Surrogate-model predictions

HfO2 (space group Pca21), interstitial Cr next to interstitial H
functional: surrogate HSE
remark: shallow levels aren't counted
transition level above valence band (-2/-3): 5.47 eV